Surrogate-model predictions

- P6₃/mmc Tl(0001)/P3̄m1 MgCl₂(0001): surrogate r²SCAN+rVV10 (remark: this method failed a lab check: work of separation) work of separation 0.24 J/m²
- I4/mmm Ba2SnO4(001) on C2/m In2Si2O7(110): surrogate r²SCAN+rVV10 work of separation 0.76 J/m²